Estimates, from a fitted model

# ML-estimated atomic volume [Å³]; ML-estimated enthalpy of formation [eV/at.]; ML-estimated Debye characteristic temperature [K]
TlNi2YCu2O7: 11.13, -1.52, 375
Cd3Tl2: 24.5, 0.00, 103
InH6C5N8: 12.27, 0.12, 256
Au5K7O6: 22.3, -1.05, 185
Al6Fe2Sc3: 16.42, -0.48, 498
As9S9SrTl2: 26.0, -0.41, 185
TiH6N2O10 [C2/c]: 9.90, -1.01, 345
NdO8RbS2: 13.91, -2.37, 341
Na0.05K2.95Sb: 42.0, -0.49, 177
La4Nb2O12Sr: 14.33, -3.50, 409
LiAgP2O6: 12.28, -2.20, 376
Bi2Te2.4S0.6 [R-3m]: 32.2, -0.20, 165
SbSc2Se: 22.8, -1.49, 307
Ba4LiO12V3: 15.32, -2.99, 341
I4InKO12: 16.20, -0.73, 217
ErFO3S [P21/c, monoclinic]: 14.01, -2.78, 310